# Machine-learning estimates (not first-principles results)

When Al (111)/quartz-structured SiO$_{2}$ (0001) is calculated with ML-r²SCAN+rVV10 (remark: this method failed a lab check), the work of separation is 0.22 J/m².
When ZnBeGe$_{2}$N$_{4}$ in #7 (carriers: holes) is calculated with ML-HSE06 with spin-orbit coupling where it matters, averaged at 300 K, over all directions, the mean hole mass in HSE06 is 1.14 mₑ.
When ScIr$_{6}$Si$_{4}$ in #187 is calculated with ML-DFT-r2SCAN, the bulk modulus is 264 GPa.
When a (110) slab of Sn$_{4}$Ge$_{3}$S$_{10}$ in #33 (from the bulk band edges) is calculated with ML-r²SCAN+rVV10, the ionization energy is 5.75 eV.
When BaTe$_{2}$P$_{2}$ in #105 (at 300 K) is calculated with ML-DFT-r2SCAN, the isotopically pure lattice thermal conductivity is 0.72 W/(m K).
When Nb2O5 in Cm is calculated with ML-DFT-r2SCAN (remark: without LO-TO splitting), the top optical phonon is 922 cm-1.
When RbCuO$_{2}$ in #141 is calculated with ML-r²SCAN+U+rVV10, the estimated band gap is 1.57 eV.
We ran ML-DFT-r2SCAN on La$_{3}$Al$_{4}$Ge$_{4}$B$_{6}$W$_{12}$ in #166 and found that its plasma frequency is 2.37 eV.